Estimates for ideal, clean interfaces

ML-estimated r²SCAN+rVV10 gives orthorhombic PtGe(001) on MAX-phase Zr2InN(0001) a work per unit area to separate the interface into two free surfaces of 3.78 J/m².
ML-estimated r²SCAN+rVV10 gives Ti(0001)/NiSi(111) (remark: this method has passed no lab check, and failed one on pairs that react) a reversible work per unit area to separate the interface into two free surfaces of 4.61 J/m².
ML-estimated r²SCAN+rVV10 gives C15 ScNi2(100) on trigonal CaZn2P2(0001) (remark: this method failed a lab check: work of separation) a work per unit area to separate the interface into two free surfaces of 2.76 J/m².
ML-estimated r²SCAN+rVV10 predicts that Pm-3m Ti3InN(110) on Pm-3m VRh3(110) has a work per unit area to separate the interface into two free surfaces of 5.5 J/m².
ML-estimated r²SCAN+rVV10 gives Fm-3m Rh(110) on R-3 Pd20Te7(01-12) a work per unit area to separate the interface into two free surfaces of 3.36 J/m².
ML-estimated r²SCAN+rVV10 predicts that fcc Ag(100) on tetragonal TiAl3(001) has a work per unit area to separate the interface into two free surfaces of 2.61 J/m².
ML-estimated r²SCAN+rVV10 gives cubic YIr2(110) on cubic ZnSe2(110) (remark: this method failed a lab check: work of separation) a work per unit area to separate the interface into two free surfaces of 2.97 J/m².
ML-estimated r²SCAN+rVV10 gives rhombohedral Bi4Se3(0001) on bcc Cr(100) a work per unit area to separate the interface into two free surfaces of 2.19 J/m².
ML-estimated r²SCAN+rVV10 gives cubic GaAs(110) on cubic Lu2Ti2O7(110) a work per unit area to separate the interface into two free surfaces of 0.49 J/m².
ML-estimated r²SCAN+rVV10 predicts that tetragonal Ni2B(101) on cubic BaO(100) (remark: this method failed a lab check: work of separation) has a work per unit area to separate the interface into two free surfaces of 1.44 J/m².
ML-estimated r²SCAN+rVV10 predicts that P4/mmm CuAu(101) on I4/mmm Gd2BiO2(103) has a work per unit area to separate the interface into two free surfaces of 1.41 J/m².
ML-estimated r²SCAN+rVV10 predicts that rhombohedral Tl2O(0001) on trigonal TiS2(0001) has a work per unit area to separate the interface into two free surfaces of 0.42 J/m².